Task: estimate the ML-r²SCAN + spin-orbit coupling result for Cl2Fr3I (space group P-3m1, No. 164).
Answer: conduction spin splitting 0.0 meV

Q: What does ML-r2SCAN give for Bi3Mn2O (space group Pm, No. 6)?
A: The largest spin moment within a sphere is 3.85 μB.

Q: What does ML-r2SCAN give for Cu6NiO4S6 (space group Amm2, No. 38)?
A: The elastic constant (C12) is 61 GPa.

Q: What does ML-r2SCAN give for Ba6InZn (space group I4/mmm, No. 139)?
A: The elastic constant (C33) is 22 GPa.

Q: What does ML-r²SCAN+rVV10 give for RbDyO2 (10-14) [R-3m] covered by Li3Sb (111) [Fm-3m], lattice match 2?
A: The interface dipole is 1.74 eV.

Task: estimate the ML-r2SCAN result for ZnBON (space group Pca21).
Answer: electron mass (along c) 0.40 m_e

Q: What does ML-HSE06 give for AgF6GaK (space group P4mm, No. 99)?
A: The birefringence is 0.096.

Task: estimate the ML-r²SCAN+rVV10 result for MoP2O5 (space group P-1).
Answer: cohesive energy 5.43 eV/atom

Q: What does ML-r²SCAN+U give for Nb2O8PoSb (space group Cmmm, No. 65)?
A: The elastic constant (C13) is 118 GPa.

Task: estimate the ML-r²SCAN+rVV10 result for Br5ClRb2Th (space group I4mm, No. 107).
Answer: volume 36.5 Å³/atom

Task: estimate the ML-r2SCAN result for Co3Cr2Ir12Ru12Sn3 (space group R3m, No. 160).
Answer: density 15.2 g/cm³

Q: What does ML-r2SCAN give for Mn8Mo3Si8 (space group Pnma, No. 62)?
A: The cohesive energy is 4.55 eV/atom.

Task: estimate the ML-r²SCAN+rVV10 result for Ba10Na4Ca5Ge3O4 (space group I4/mmm).
Answer: transverse sound speed 2.07 km/s

Q: What does ML-r2SCAN give for YAg(SeO4)2 (space group P2/m)?
A: The elastic constant (C12) is 37 GPa.

Task: estimate the ML-r²SCAN+rVV10 and r²SCAN result for Br2PdTe6 (space group P-1, No. 2).
Answer: electron Frohlich coupling 0.83

Task: estimate the ML-r2SCAN result for the Bi2O8S2(010) surface (space group P-1, No. 2).
Answer: predicted gap at face 3.66 eV